The following values are all machine-learning estimates of the named functional's results, rather than calculations or measurements. Some random noise has been added.

Method: estimated HSE06; property: pair binding energy; structure: one P atom in place of a host O atom in the first coordination shell of interstitial Ag in Ga2O3 (remark: all defects neutral); value: 1.27 eV.
The short answer is that the estimated HSE06 neutral binding energy (referenced to the two isolated neutral defects, positive if pairing is favoured) for In at a site normally held by C directly beside a vacancy in C (Fd-3m) is about 8.8 eV.
With the estimated HSE06 functional, the binding energy for the 1NN complex of Te occupying one N site with an extra Sc atom between lattice sites in β-Si3N4 (remark: all defects neutral) works out to about -0.4 eV.
For Pt on the Al sublattice and a single Cu interstitial on neighbouring sites in Al2O3 (R-3c) (remark: all defects neutral), estimated HSE06 gives the pairwise binding energy as about 0.41 eV.
Modelling the F_i defect with Te on the O sublattice as its nearest neighbour in SnO2 (P42/mnm) with estimated HSE06, one finds that the binding energy (separated minus paired, all defects neutral) is 1.6 eV.
Within the estimated HSE06 approximation, the pairwise binding energy for a single vanadium interstitial and the B_i defect on neighbouring sites in hafnon, HfSiO4 (remark: all defects neutral) takes the value 1.71 eV.
The defect-pair binding energy obtained with estimated HSE06 for the first-neighbour pair formed by one Zn atom in an interstitial position and an extra Cr atom between lattice sites in bulk 2H-MoS2 (remark: all defects neutral) is about 1.0 eV.
The predicted pair dissociation energy (energy needed to split the neutral pair into isolated neutral defects) for substitutional P on the Mo site with the Bi-on-Se substitution as its nearest neighbour in monolayer MoSe2, using estimated HSE06, is 1.7 eV.
Estimated HSE06 | an interstitial Pt atom and N at an interstitial site in adjacent positions in the fluorite CeO2 lattice | association energy (energy released on pairing, with all species neutral) | about 3.3 eV
The entry for the V_O defect and an interstitial Nb atom in adjacent positions in the MgO (Fm-3m) lattice records the estimated HSE06 pair binding strength (energy by which the neutral pair lies below its separate neutral constituents) as 4.1 eV.
Using estimated HSE06, we find that the neutral-pair binding energy (positive when the pair is more stable than its separate neutral parts) for one Mn atom adsorbed on the sheet and substitutional Co on the Mo site side by side in monolayer MoSe2 is 2.90 eV.
